# Surrogate-model predictions for real and hypothetical materials

## plutonium titanium oxide (PuTiO4) (space group I41/a, no. 88)
ML-r2SCAN+U and HSE06 results
static dielectric constant: 25.3

## rubidium thallium plutonium chloride (Rb2TlPuCl6) (space group P63/mcm, no. 193)
ML-r2SCAN+U+rVV10 results
shear modulus: 7.5 GPa

## Sr2TeO4 (111) (space group Pbam, no. 55)
ML-r2SCAN results
ionization potential: 3.89 eV

## Y2PdTe (space group Cmcm)
ML-r2SCAN results
estimated band gap: 0.00 eV

## NaAlSeO (space group Cc, no. 9)
ML-r2SCAN results
hole mass: 1.63 m_e

## zinc beryllium oxide (Zn2BeO3) (space group Imm2, no. 44), interstitial H
ML-r2SCAN with HSE06 band edges results
remark: further charges may be stable
transition level above valence band (+1/0): 3.45 eV

## Rb2KAsBr6 (space group Fm-3m, no. 225)
ML-HSE06 results
estimated band gap: 3.62 eV

## Al2SiTe (101) (space group I-42d, no. 122), from the bulk band edges
ML-HSE06 results
ionization potential: 5.12 eV